# Learned estimates of DFT results for materials that may not exist

Na2PbP4O12 (I-4) / ML-HSE / predicted Eg: 6.5 eV
Ba4TeSeS2 (P2/m) / ML-HSE / predicted Eg: 2.4 eV
Sn2Te (Cmcm) / ML-HSE / predicted Eg: 0.0 eV
CuNi2AcO6 (R3) / ML-HSE / predicted Eg: 0.5 eV